Surrogate-model predictions

According to estimated HSE06, iron incorporated on the hafnium sublattice complexed with titanium incorporated on the hafnium sublattice in m-HfO2 has a pair binding energy (Fe_Hf^{-2} + Ti_Hf^{0} -> (Fe_Hf-Ti_Hf)^{-2}, positive means attraction) of 0.21 eV.

At the surrogate HSE06 level, lanthanum incorporated on the indium sublattice complexed with phosphorus incorporated on the indium sublattice in bixbyite In2O3 (space group #206) shows a pair binding energy (E_F at midgap, positive means attraction) of 0.49 eV.